Estimates, from a fitted model

# ML-estimated energy gap [eV]; ML-estimated melting temperature [K]; ML-estimated energy of formation [eV/atom]; ML-estimated thermal conductivity [W/mK]; ML-estimated bulk modulus [GPa]
InCuSe2.6 | 0.95, 1068, -0.46, 2.40, 45.3
NaFe(IO3)4 | 2.53, 746, -0.71, 1.50, 46.5
GaAlMgS4 | 3.75, 1346, -1.31, 2.06, 60
Cd0.1Zn0.9Se (F-43m) | 2.52, 1603, -0.84, 5.4, 62
TiTl3LiSe4 | 1.49, 881, -0.81, 0.427, 23.4
CaSm2MnO6 | 2.17, 2127, -3.22, 2.05, 153
Na0.5SnHg1.65Cd0.1S4 | 2.11, 929, -0.48, 0.66, 34.2
Gd2Li2As2S9 (Pnma) | 2.32, 1083, -1.16, 1.33, 39.9